Estimated by a model fitted to DFT

crystal  theory  remark  work of separation W_sep [J m-2]
hexagonal Cd(0001) grown on monoclinic Pt6Si5(001)  surrogate r2SCAN+rVV10  -  2.1
hexagonal SrAg5(11-21) grown on rhombohedral PdCoO2(0001)  surrogate r2SCAN+rVV10  -  3
Pb(111) on Nb2C(01−11) (anti-CdI2 structure)  surrogate r2SCAN+rVV10  this method has passed no lab check, and failed one on pairs that react  1.9
tetragonal Zr9S2(001) grown on tetragonal MoB(001)  surrogate r2SCAN+rVV10  -  4.1
orthorhombic InPO4(011) grown on tetragonal SrMoO4(001)  surrogate r2SCAN+rVV10  -  1.2
YSi(111)–Cu3Au(111) interface  surrogate r2SCAN+rVV10  this method has passed no lab check, and failed one on pairs that react  2.3
P4/mmm MnAl(201) on R-3 MgTiO3(01-12)  surrogate r2SCAN+rVV10  this method failed a lab check: work of separation  1.4
orthorhombic K2PtS2(011) grown on tetragonal Th2N2Te(101)  surrogate r2SCAN+rVV10  -  0.6